Task: estimate the ML-HSE result for the (011̄1) facet of holmium oxysulfide in P3̄m1 (from the bulk band edges) (remark: 4f levels left out).
Answer: VBM depth below vacuum 6.13 eV

Q: What does ML-HSE give for the (001) surface of Ba6LaCd2SbO12 in C2 (from the bulk band edges)?
A: The VBM depth below vacuum is 3.97 eV.

Q: What does ML-HSE give for the (101̄) facet of BiAsS₃ in P2₁/m (from the bulk band edges)?
A: The VBM depth below vacuum is 5.86 eV.

Task: estimate the ML-HSE result for the (311̄) facet of lanthanum disilicate in C2/m (from the bulk band edges).
Answer: VBM depth below vacuum 6.85 eV

Task: estimate the ML-r²SCAN result for the (102) surface of BaBiO2F in P21/m (from the bulk band edges).
Answer: VBM depth below vacuum 4.81 eV

Task: estimate the ML-r2SCAN+rVV10 result for the (111) facet of Cu₂MgGeTe₂Se₂ in C2 (from the bulk band edges).
Answer: VBM depth below vacuum 5.16 eV

Task: estimate the ML-r²SCAN result for the (112̄0) facet of La₃ZnAlS₇ in P6₃ (from the bulk band edges).
Answer: VBM depth below vacuum 4.43 eV

Task: estimate the ML-r2SCAN+rVV10 result for the (010) facet of Ba₂BiInTe₅ in Cmc2₁ (from the bulk band edges).
Answer: VBM depth below vacuum 5.55 eV

Task: estimate the ML-r²SCAN result for the (100) facet of NaZnPO₄·H₂O in Pna2₁ (from the bulk band edges).
Answer: VBM depth below vacuum 7.02 eV

Q: What does ML-r²SCAN give for the (010) facet of lead zirconate in P2/c (from the bulk band edges)?
A: The VBM depth below vacuum is 5.20 eV.

Task: estimate the ML-HSE result for the (0001) facet of DyCo(CO)₆ in P6₃/mmc (from the bulk band edges) (remark: 4f levels left out).
Answer: VBM depth below vacuum 7.60 eV

Task: estimate the ML-HSE result for the (101̄1) facet of Ca₃SbN in P6₃/mmc (from the bulk band edges).
Answer: VBM depth below vacuum 2.68 eV

Q: What does ML-r2SCAN+rVV10 give for the (100) surface of SiTe2 in C2221 (from the bulk band edges)?
A: The VBM depth below vacuum is 5.29 eV.

Q: What does ML-r²SCAN give for the (001) facet of Be₂GeON₂ in P2₁ (from the bulk band edges)?
A: The VBM depth below vacuum is 6.72 eV.

Task: estimate the ML-r²SCAN result for the (010) facet of GaScO₃ in Pna2₁ (from the bulk band edges).
Answer: VBM depth below vacuum 7.72 eV

Q: What does ML-HSE give for the (101) surface of SnN2O6 in Pmna (from the bulk band edges)?
A: The VBM depth below vacuum is 7.95 eV.

Q: What does ML-HSE give for the (2-11) surface of C12H11N3OS in P-1 (from the bulk band edges)?
A: The VBM depth below vacuum is 5.86 eV.

Task: estimate the ML-r2SCAN+rVV10 result for the (112̄0) facet of K₂LiIrBr₃Cl₃ in R3c (from the bulk band edges).
Answer: VBM depth below vacuum 5.77 eV

Task: estimate the ML-HSE result for the (001) facet of Ca₃Cu₂Fe₂O₅Se₂ in I4/mmm (from the bulk band edges).
Answer: VBM depth below vacuum 5.85 eV

Task: estimate the ML-r²SCAN result for the (001) surface of LiBa2NH2 in Pnma (from the bulk band edges).
Answer: VBM depth below vacuum 2.95 eV

Task: estimate the ML-r²SCAN result for the (001) facet of CsCaAs in P4/nmm (from the bulk band edges).
Answer: VBM depth below vacuum 2.05 eV

Task: estimate the ML-HSE result for the (101) surface of Li2ZrF6 in P42/mnm (from the bulk band edges).
Answer: VBM depth below vacuum 10.75 eV

Q: What does ML-r2SCAN+U give for the (100) facet of NaAl₃O₈ in C2/m (from the bulk band edges)?
A: The VBM depth below vacuum is 6.04 eV.

Task: estimate the ML-HSE result for the (10-10) surface of NaDyTe2 in R-3m (from the bulk band edges) (remark: 4f levels left out).
Answer: VBM depth below vacuum 5.30 eV